All values below are estimates from a machine-learned model of what the named method would give, not calculations or measurements. Some random noise has been added.

Q: What is the ML-estimated r2SCAN interface segregation energy for Sn at a site normally held by Si at the SiGe(001) face beneath a layer of GdSi (remark: an idealized interface)? A: -1.1 eV.
[ML-estimated HSE06] The neutral binding energy (referenced to the two isolated neutral defects, positive if pairing is favoured) for Cu at a site normally held by Ga directly beside the Pt_i defect in GaP (F-43m) is 2.27 eV.
The ML-estimated r2SCAN work of adhesion (energy per area to part the interface into relaxed surfaces, leaving the impurity where the energy is lower) for CrB-type TaB(111) coated with Ru(0001), with 8.2e14 Cl atoms per square centimetre at the boundary (remark: not checked against measurements) is about 0.3 J/m².
What does ML-estimated r2SCAN give for the energy of segregation (dopant at the optimal interface site minus dopant in the semiconductor) of Zn on the Si sublattice at the boundary between SiGe(001) and a film of Y3Si5 (remark: an idealized interface)? -1.8 eV.
Entry for the Ta/Ge(111) heterointerface hosting one Hf atom in an interstitial position (remark: an idealized interface): ML-estimated r2SCAN segregation energy (energy change on moving the dopant from inside the semiconductor to its most stable interface site) = -2.73 eV.
Turning to the S_O substitutional defect and As substituting for O side by side in TiO2 (I41/amd), the ML-estimated HSE06 neutral binding energy (referenced to the two isolated neutral defects, positive if pairing is favoured) amounts to 0.7 eV.
Entry for Ir(111) on rhenium diboride-type ReB2(10-10) with 0.71 ML of O where the two meet (remark: not checked against measurements): ML-estimated r2SCAN relaxed separation work = 0.6 J/m2.
